Machine-learning estimates, not calculations

compound	case	functional	remark	result
m-zirconia	nearest-neighbor Cr(i)–F(i) pair	estimated HSE	shallow levels aren't counted	trap level Et − Ev (+1/0) 2.99 eV
AlN (aluminum nitride)	nearest-neighbor As(N)–Ge(Al) pair	surrogate HSE	shallow levels aren't counted	trap level Et − Ev (+1/−1) 4.53 eV